Surrogate-model predictions

We ran surrogate r2SCAN+rVV10 on CaI2(0001) [P-3m1] covered by TaB(010) [Cmcm] (remark: this method failed a lab check: work of separation) and found that its work of separation W_sep is 0.3 J/m².